Approximate values from a learned model for real and hypothetical materials (not first-principles results):

When CoAl(110)/C40-structured NbSi2(11−21) is calculated with ML-r2SCAN+rVV10 (remark: this method failed a lab check), the work of separation is 3.61 J/m². When Mo(110)/BaO-terminated cubic perovskite-structured BaSnO3(001) is calculated with ML-r2SCAN+rVV10 (remark: this method failed a lab check), the work of separation is 0.95 J/m². We ran ML-r2SCAN+rVV10 on Ag(111)/FeB-structured ZrSi(111) (remark: this method failed a lab check) and found that its work of separation is 2.11 J/m². We ran ML-r2SCAN+rVV10 on Mo(110) on Al-ended Ti2AlC(0001) (211 MAX structure) (remark: this method failed a lab check) and found that its work of separation is 4.26 J/m². We ran ML-r2SCAN+rVV10 on Cu(001)/CrB-structured YSi(111) (remark: this method failed a lab check) and found that its work of separation is 2.58 J/m². We ran ML-r2SCAN+rVV10 on Y(0001)/C-terminated ζ-Fe2N-structured W2C(110) (remark: this method failed a lab check) and found that its work of separation is 3.69 J/m². We ran ML-r2SCAN+rVV10 on CuPd(110)/BN(0001) (layered boron nitride type) (remark: this method failed a lab check) and found that its work of separation is 0.56 J/m². We ran ML-r2SCAN+rVV10 on Sn(100)/B-terminated CuAl2-structured W2B(001) (remark: this method failed a lab check) and found that its work of separation is 1.76 J/m². When Os(0001)/rhombohedral perovskite-structured LaAlO3(10−14) is calculated with ML-r2SCAN+rVV10 (remark: this method failed a lab check), the work of separation is 1.43 J/m². When AgMg(110)/MnP-structured PtSi(111) is calculated with ML-r2SCAN+rVV10 (remark: this method failed a lab check), the work of separation is 2.24 J/m². When Cu(001)/Ga2O3(01−12) (corundum type) is calculated with ML-r2SCAN+rVV10 (remark: this method failed a lab check), the work of separation is 1.52 J/m². We ran ML-r2SCAN+rVV10 on Pb(111) on WO3(010) (monoclinic tungsten trioxide structure) (remark: this method failed a lab check) and found that its work of separation is 0.53 J/m². We ran ML-r2SCAN+rVV10 on Co(0001) on Mg2SiO4(100) (olivine structure) (remark: this method failed a lab check) and found that its work of separation is 1.03 J/m². When Zn(0001)/rutile-structured OsO2(110) is calculated with ML-r2SCAN+rVV10 (remark: this method failed a lab check), the work of separation is 1.69 J/m². When Ni(111)/rhombohedral trifluoride-structured AlF3(11−20) is calculated with ML-r2SCAN+rVV10 (remark: this method failed a lab check), the work of separation is 0.32 J/m². When CuAu(101)/Ca-terminated orthorhombic perovskite-structured CaTiO3(010) is calculated with ML-r2SCAN+rVV10 (remark: this method failed a lab check), the work of separation is 0.89 J/m².